Properties predicted by machine learning (not first-principles results).

In2Mg2BaSb4 (space group C2/m) was studied in ML-r²SCAN+rVV10, where its N(EF) with SOC equals 0.096 per eV per atom.
Sn7Ag14Ni14Cu2Nb (space group I4/mmm) was studied in ML-r²SCAN, where its N(EF) with SOC equals 0.482 per eV per atom.
Within ML-r²SCAN, Zn3Cu2Pt (space group P-3m1) is found to have a N(EF) with SOC of 0.277 per eV per atom.
YAg2SnGa (space group I-4m2) was studied in ML-r²SCAN, where its N(EF) with SOC equals 0.349 per eV per atom.
YCa3S4 (space group C2/m) was studied in ML-r²SCAN, where its N(EF) with SOC equals 0.232 per eV per atom.
Within ML-r²SCAN, TaNp3Na4As8 (space group R-3m) is found to have a N(EF) with SOC of 0.282 per eV per atom.
Within ML-r²SCAN, Rh6TmGeSb3 (space group P-6m2) is found to have a N(EF) with SOC of 0.517 per eV per atom.
Zr4RhSc5 (space group I422) was studied in ML-r²SCAN, where its N(EF) with SOC equals 1.21 per eV per atom.